Rough figures, taken from calculations and perturbed at random

With approximate HSE06, we obtain for interstitial O diffusion in 3C-SiC (net charge 0) (remark: r2SCAN's barrier changed by +0.33 eV from the smaller supercell to the larger, so it may not be converged in the cell's size) a migration barrier in all three dimensions of 2.54 eV.